Output of a DFT surrogate for known or invented materials (not first-principles results)

1. Al<sub>3</sub>Si/HfSiO<sub>4</sub>, interfacial oxygen 7 nm⁻²: ML-DFT-r2SCAN (remark: a learned potential made the glass) unrelaxed work of separation 2.38 J/m²
2. Hf<sub>3</sub>Sc/SiO<sub>2</sub>: ML-DFT-r2SCAN (remark: a learned potential made the glass) unrelaxed work of separation 3.54 J/m²
3. crystalline MoN on amorphous HfSiO4: ML-DFT-r2SCAN (remark: a learned potential made the glass) unrelaxed work of separation 1.39 J/m²
4. Cr<sub>3</sub>Al/Al<sub>2</sub>O<sub>3</sub>: ML-DFT-r2SCAN (remark: a learned potential made the glass) unrelaxed work of separation 1.73 J/m²
5. Cd<sub>3</sub>Ti/ZrO<sub>2</sub>, interfacial oxygen 4.5 nm⁻²: ML-DFT-r2SCAN (remark: a learned potential made the glass) unrelaxed work of separation 3.27 J/m²
6. Be<sub>3</sub>Pt/Al<sub>2</sub>O<sub>3</sub>, interfacial oxygen 4.5 nm⁻²: ML-DFT-r2SCAN (remark: a learned potential made the glass) unrelaxed work of separation 3.27 J/m²
7. V3Tc on amorphous Al2O3: ML-DFT-r2SCAN (remark: a learned potential made the glass) unrelaxed work of separation 2.78 J/m²
8. largely disordered Ru<sub>3</sub>Lu/ZrO<sub>2</sub>: ML-DFT-r2SCAN (remark: a learned potential made the glass) unrelaxed work of separation 4.16 J/m²
9. PdZn/Al<sub>2</sub>O<sub>3</sub>, interfacial oxygen 4.5 nm⁻²: ML-DFT-r2SCAN (remark: a learned potential made the glass) unrelaxed work of separation 2.83 J/m²
10. CdZr/Al<sub>2</sub>O<sub>3</sub>, interfacial oxygen 2 nm⁻²: ML-DFT-r2SCAN (remark: a learned potential made the glass) unrelaxed work of separation 2.20 J/m²
11. Mn<sub>3</sub>Pt/ZrO<sub>2</sub>, interfacial oxygen 4.5 nm⁻²: ML-DFT-r2SCAN (remark: a learned potential made the glass) unrelaxed work of separation 2.92 J/m²
12. crystalline Lu on amorphous Al2O3 with 7 O/nm² between them: ML-DFT-r2SCAN (remark: a learned potential made the glass) unrelaxed work of separation 3.73 J/m²
13. crystalline Ta<sub>3</sub>ZrC<sub>4</sub>/ZrO<sub>2</sub>: ML-DFT-r2SCAN (remark: a learned potential made the glass) unrelaxed work of separation 2.07 J/m²
14. LuPt on amorphous Al2O3 with 4.5 O/nm² between them: ML-DFT-r2SCAN (remark: a learned potential made the glass) unrelaxed work of separation 3.39 J/m²
15. Al<sub>3</sub>Cu/ZrO<sub>2</sub>: ML-DFT-r2SCAN (remark: a learned potential made the glass) unrelaxed work of separation 1.96 J/m²
16. crystalline Nb<sub>3</sub>MoC<sub>4</sub>/Al<sub>2</sub>O<sub>3</sub>, interfacial oxygen 2 nm⁻²: ML-DFT-r2SCAN (remark: a learned potential made the glass) unrelaxed work of separation 2.30 J/m²
17. Ba<sub>3</sub>Ti/ZrO<sub>2</sub>: ML-DFT-r2SCAN (remark: a learned potential made the glass) unrelaxed work of separation 3.17 J/m²
18. AgTc on amorphous Al2O3 with 4.5 O/nm² between them: ML-DFT-r2SCAN (remark: a learned potential made the glass) unrelaxed work of separation 1.94 J/m²
19. crystalline Ru<sub>3</sub>Pt/ZrO<sub>2</sub>, interfacial oxygen 7 nm⁻²: ML-DFT-r2SCAN (remark: a learned potential made the glass) unrelaxed work of separation 1.67 J/m²
20. NiPb/HfSiO<sub>4</sub>, interfacial oxygen 7 nm⁻²: ML-DFT-r2SCAN (remark: a learned potential made the glass) unrelaxed work of separation 1.26 J/m²
21. crystalline CuRh/HfO<sub>2</sub>: ML-DFT-r2SCAN (remark: a learned potential made the glass) unrelaxed work of separation 1.23 J/m²
22. crystalline Mo<sub>3</sub>Pt/HfO<sub>2</sub>, interfacial oxygen 7 nm⁻²: ML-DFT-r2SCAN (remark: a learned potential made the glass) unrelaxed work of separation 2.66 J/m²
23. ZnBa/Al<sub>2</sub>O<sub>3</sub>: ML-DFT-r2SCAN (remark: a learned potential made the glass) unrelaxed work of separation 2.03 J/m²
24. crystalline Ta/HfSiO<sub>4</sub>: ML-DFT-r2SCAN (remark: a learned potential made the glass) unrelaxed work of separation 2.56 J/m²